Provenance: each value below was estimated by a machine-learned model emulating the named method, and none was calculated or measured. Some random noise has been added.

The ML-estimated r²SCAN data give the relaxed separation work (lower of the values for leaving the impurity on the film or on the substrate) for a film of Fe(110) on Pt-terminated PtCoO2(0001) with F at 1/4 monolayer coverage at the interface (remark: not checked against measurements) as 3.0 J/m².
The ML-estimated r²SCAN result for the relaxed separation energy per unit area of the Rh(111)/LiTaO3(10-10) interface with N at a dose of 1.1e15 cm^-2 (remark: not checked against measurements) is 0.04 J/m².
The ML-estimated r²SCAN prediction for the relaxed work of separation (cost per unit area of detaching the film, with the impurity on the more favourable face) of the interface between Rh(001) and tetragonal zirconia-structured HfO2(001) containing C at an areal density of 11.0 nm^-2 (remark: not checked against measurements) is 0.52 J/m².
The ML-estimated r2SCAN+rVV10 work of separation (relaxed, with the impurity staying on whichever surface gives the lower energy) for an interface holding 9.2 atoms/nm² of B between Ni(001) and SrO-terminated SrTiO3(001) (remark: this method failed a lab check: a work of adhesion's change between two substrates) is 2.59 J/m².
[ML-estimated r²SCAN] The relaxed work of adhesion for Nb(110)/TiAl-terminated Ti3AlN(111) with 6.9e14 O atoms per square centimetre between film and substrate (remark: not checked against measurements) is 3.00 J/m².
Based on ML-estimated r²SCAN, the relaxed adhesion energy (work per area to split the interface, minimized over which surface keeps the impurity) for a film of Cr(110) on VSi-terminated V3Si(001) with 1.2e15 atoms/cm² of Si at the interface (remark: not checked against measurements) is estimated at 2.9 J/m².
The table lists the ML-estimated r²SCAN relaxed film-substrate work of separation for the Cu(111)/TaSi2(0001) boundary decorated with 3.8 C atoms per square nanometre (remark: not checked against measurements) as about 2.7 J/m².
With ML-estimated r²SCAN, the separation energy per unit area (after relaxation, impurity kept on the side that minimizes the energy) for the Sn(100)/Ti-terminated Ti5Si3(0001) junction incorporating 1.4e15 Ti atoms per square centimetre (remark: not checked against measurements) is 2.5 J/m².
The ML-estimated r²SCAN functional places the work of separation (relaxed separated slabs minus the joined interface, per unit area, with the impurity on its preferred side) for the Co(0001)/Li3PO4(110) junction incorporating 5.2 C atoms per square nanometre (remark: not checked against measurements) at about 0.2 J/m².
